Estimates, from a fitted model

Columns: ML-estimated longitudinal speed of sound [mm/μs]; ML-estimated highest phonon frequency [meV]
Ag5RbTe3 = 2.65 20.5